Se0.51As0.25Ge0.24 glass; ML-r2SCAN+rVV10 (remark: a learned potential made the glass); Young's modulus: 20 GPa
amorphous K84Si16 oxide; ML-r2SCAN+rVV10 (remark: a learned potential made the glass); Young's modulus: 28 GPa
Te0.53Ge0.3Si0.17 glass; ML-r2SCAN+rVV10 (remark: a learned potential made the glass); Young's modulus: 26 GPa
Bi0.41Si0.39Ti0.2O1.79 glass; ML-r2SCAN+rVV10 (remark: a learned potential made the glass); Young's modulus: 64 GPa
silicon zinc oxynitride glass (Si0.84Zn0.16O1.479N0.241); ML-r2SCAN+rVV10 (remark: a learned potential made the glass); Young's modulus: 82 GPa
Ta0.66Zn0.24B0.1 glass; ML-r²SCAN (remark: a learned potential made the glass; the modulus is about 15% above a fully relaxed glass's); Young's modulus: 153 GPa
amorphous Ge59Te36S5; ML-r2SCAN+rVV10 (remark: a learned potential made the glass); Young's modulus: 38 GPa
Se0.44Sb0.39As0.17 glass; ML-r2SCAN+rVV10 (remark: a learned potential made the glass); Young's modulus: 21 GPa
SnZnOx glass (Sn:Zn = 82:18); ML-r2SCAN+rVV10 (remark: a learned potential made the glass); Young's modulus: 124 GPa
boron-carbon-nitrogen-hydrogen glass (27 at.% B, 43 at.% C, 9 at.% N and 21 at.% H, mass density 2.899 g cm⁻³); ML-r2SCAN+rVV10 (remark: a learned potential made the glass); Young's modulus: 522 GPa
Si0.61Ge0.23Al0.16O1.92 glass; ML-r2SCAN+rVV10 (remark: a learned potential made the glass); Young's modulus: 64 GPa
Ta0.52La0.27Nb0.21O2.23 glass; ML-r2SCAN+rVV10 (remark: a learned potential made the glass); Young's modulus: 81 GPa